Throughout this document, values are a machine-learned model's estimates of what the named functional would produce, not calculations or measurements. Some random noise has been added.

The complex binding energy (positive = bound) for neutral pair from neutral constituents that estimated DFT-HSE06 assigns to the complex formed by a missing Ce atom and Cu at the Ce position in ceria (CeO2) (Fm-3m, #225) is -0.2 eV.
The estimated DFT-r2SCAN number for the work of separation (relaxed, with the impurity staying on whichever surface gives the lower energy) of a layer of Pt (111) on a substrate of PbF2 (111) (fluorite structure) with 6.7 atoms of magnesium per square nanometre sandwiched between them (remark: not checked against measurements) is 1.7 J/m2.
The estimated DFT-r2SCAN value of the relaxed film-substrate work of separation for In (101)/RuO2 (110) (rutile structure) with chlorine at 9.2 atoms per nm² between film and substrate (remark: not checked against measurements) is 1.06 J/m2.
Method: estimated DFT-HSE06; property: incremental binding energy (separate cluster and interstitial minus the combined complex, all neutral); structure: an interstitial cobalt atom bound to the vacancy-centred N2V cluster in diamond cubic Si (Fd-3m); value: 1.8 eV.
Checked the estimated DFT-r2SCAN relaxed separation work for the NiAl (110)/V2C (111) (ζ-Fe2N structure) junction incorporating 2.2e14 sulfur atoms per square centimetre (remark: not checked against measurements) and got about 1.66 J/m2.
The predicted best-site segregation energy (interface minus semiconductor interior) for the Pb/Ge (001) interface with substitutional tellurium on the Ge site (remark: an idealized interface), using estimated DFT-r2SCAN, is about -2.6 eV.
The estimated DFT-HSE06 number for the pair binding energy (neutral defects, positive if bound) of a substitutional As impurity next to W at an interstitial site (As_Ge–Wᵢ) in diamond-cubic Ge is 0.26 eV.
For a defect pair of a Ba dopant on a Hf site and a Pd dopant on a Hf site in ordered Hf0.5Zr0.5O2 (Pc, chemically ordered alloy), the E_bind (energy released on pairing) for neutral defects at the estimated DFT-HSE06 level of theory is 1.1 eV.
The predicted bulk-to-interface transfer energy (dopant energy at the best interface site minus that in the semiconductor) for a single indium atom replacing Si at the boundary between Si (001) and a film of CaPb3 (remark: an idealized interface), using estimated DFT-r2SCAN, is about -1.7 eV.
The estimated DFT-r2SCAN number for the energy of segregation (dopant at the optimal interface site minus dopant in the semiconductor) of an extra hydrogen atom between lattice sites at the Ge (001) face beneath a layer of Ta (remark: an idealized interface) is -1.4 eV.
In estimated r2SCAN+rVV10, the work of separation (relaxed separated slabs minus the joined interface, per unit area, with the impurity on its preferred side) associated with Mo (110) on TaN-ended Ta2N (10-11) (ε-Fe2N structure) with hydrogen at 0.70 monolayer coverage trapped beneath the film (remark: this method has passed no lab check, and failed one on pairs that react) is 2.65 J/m2.
